These calculated values have been blurred a little, so none is exact

approximate HSE06 run on monoclinic HfO2 (space group P21/c), Lu on Hf's site next to interstitial F (remark: Lu_Hf–F_i can rearrange into a lower defect; F_i can rearrange into a lower defect) finished: binding energy of the complex for n-type limit, EF = Ec (positive if bound) = 0.12 eV
approximate HSE06 run on 4H-SiC, Cl at the C position next to P at the Si position finished: binding energy of the complex for neutral defects (positive if bound) = 2.03 eV
approximate HSE06 run on alpha-quartz SiO2 (space group P3221), Ga on Si's site next to Ge on Si's site finished: binding energy of the complex for Ga_{Si}^{×} + Ge_{Si}^{×} ⇌ (Ga_{Si}-Ge_{Si})^{×} (positive if bound) = -0.05 eV